Sr2SnOF6 (space group Cc) | ML-DFT-r2SCAN | splitting between the lowest and second-lowest conduction bands 2.20 eV
CaMn2Br6 (space group C2/m, No. 12) | ML-r2SCAN+rVV10 | splitting between the lowest and second-lowest conduction bands 0.31 eV
RhOF (space group P3m1, No. 156) | ML-r2SCAN+rVV10 | splitting between the lowest and second-lowest conduction bands 1.09 eV
Ca2MgV2S5 (space group Pmmm) | ML-DFT-r2SCAN | splitting between the lowest and second-lowest conduction bands 0.05 eV
Al3Si9GeP3S5 (space group P-1, No. 2) | ML-r2SCAN+rVV10 | splitting between the lowest and second-lowest conduction bands 0.13 eV
Ca4MnCd4Bi3IBr3 (space group P-1, No. 2) | ML-r2SCAN+rVV10 | splitting between the lowest and second-lowest conduction bands 0.31 eV
TlZnInCl6 (space group P-1, No. 2) | ML-DFT-r2SCAN | splitting between the lowest and second-lowest conduction bands 0.37 eV
NaPtF5 (space group C2/c) | ML-DFT-r2SCAN | splitting between the lowest and second-lowest conduction bands 0.67 eV
C10H4Br4N2 (space group P-1, No. 2) | ML-r2SCAN+rVV10 | splitting between the lowest and second-lowest conduction bands 0.12 eV
(NH4)2Mo4O13 (space group P-1) | ML-r2SCAN+rVV10 | splitting between the lowest and second-lowest conduction bands 0.02 eV
SiTeS (space group P2_1/c, No. 14) | ML-r2SCAN+rVV10 | splitting between the lowest and second-lowest conduction bands 0.04 eV
K2ThBeZnTe5 (space group P2_1/c, No. 14) | ML-r2SCAN+rVV10 | splitting between the lowest and second-lowest conduction bands 0.13 eV
Rb2Lu2ThTe6 (space group C2/m, No. 12) | ML-r2SCAN+rVV10 | splitting between the lowest and second-lowest conduction bands 0.22 eV
Ag3SnP7 (space group P2_1/m, No. 11) | ML-DFT-r2SCAN | splitting between the lowest and second-lowest conduction bands 0.28 eV
RbCs2Cl3 (space group Immm, No. 71) | ML-r2SCAN+rVV10 | splitting between the lowest and second-lowest conduction bands 0.91 eV
Cs2CdV2O6Cl2 (space group Cm, No. 8) | ML-DFT-r2SCAN | splitting between the lowest and second-lowest conduction bands 0.06 eV
SrSbNO6 (space group P312, No. 149) | ML-DFT-r2SCAN | splitting between the lowest and second-lowest conduction bands 1.65 eV
Cs11Cd8Br27 (space group P1, No. 1) | ML-r2SCAN+rVV10 | splitting between the lowest and second-lowest conduction bands 0.68 eV
Mg2ZnAs2 (space group P3m1) | ML-DFT-r2SCAN | splitting between the lowest and second-lowest conduction bands 1.19 eV
Ba3Ge2As4 (space group C2/c, No. 15) | ML-r2SCAN+rVV10 | splitting between the lowest and second-lowest conduction bands 0.36 eV
CsNa2BO3 (space group Pmmn, No. 59) | ML-DFT-r2SCAN | splitting between the lowest and second-lowest conduction bands 1.14 eV
Na2MgHfSe4 (space group P2/m, No. 10) | ML-r2SCAN+rVV10 | splitting between the lowest and second-lowest conduction bands 1.49 eV
NaAl3S5 (space group Pbam, No. 55) | ML-DFT-r2SCAN | splitting between the lowest and second-lowest conduction bands 0.07 eV
RbNaZrBr6 (space group P-31c, No. 163) | ML-r2SCAN+rVV10 | splitting between the lowest and second-lowest conduction bands 0.00 eV